Estimates, from a fitted model

# ML-estimated shear modulus μ [gigapascals]; ML-estimated Young modulus [gigapascals]
SiC1.017Al0.0142Ga0.0008 180 420
Fe6 Sn5 47 120
Al7 Nb2 110 240
Ti0.97Fe0.03 45 120
Fe0.846Cu0.094Se (No. 225) 21 55
K4BF7 13 32
Al2 Ca1 Dy2 O7 (No. 139) 110 270
Ag1 As1 K2 Te4 (No. 2) 7.9 20
Cu2Ga0.17Ge0.83Se3 23 58
EuCu1.9Ni0.1As2 31 80
Nb3 Re2 Ti5 V3 59 160
Co2O3 110 290
Ga1 H2 Te1 9 23
Cu2Ga0.04Ge0.96Se3 (Imm2) 22 56
Ni2 Sn2 Ti1 Zn1 56 150
C2 Fe3 (No. 62) 100 250
Ba0.42Ni4Sb11Sn 42 110
Fe0.6Co0.4 80 220
Mg1 Se4 Tl2 Zr1 19 48
Mg2Sn0.0294Si0.4606Ge0.5Bi0.01 46 100
Ca0.8Pr0.2Fe2As2 34 90
C2 Ti3 120 300
KLiMoO4 14 35
Gd2 In2 O7 Sr1 (No. 139) 67 170
Ga1 S3 15 39
Lu3TlInH13 31 75
Mg2Si0.1804Ge0.2596Sn0.55Bi0.01 38 90
GaSiMo 120 290
MgPSe0.75S2.25 19 47
Ba0.42Ni4Sb2.7Sn9.3 (No. 204) 41 110
C1 Cr2 Ti1 120 300
Hf1 In1 Pt2 40 110